Machine-learning estimates

With ML-r²SCAN, we obtain for V3Nb on amorphous SiO2 (remark: a learned potential made the glass) an unrelaxed work of adhesion of 2.51 J m-2.

With ML-r²SCAN, we obtain for the interface between largely disordered LaAl and amorphous Al$_2$O$_3$, interfacial oxygen 4.5 nm⁻² (remark: a learned potential made the glass) an unrelaxed work of adhesion of 2.74 J m-2.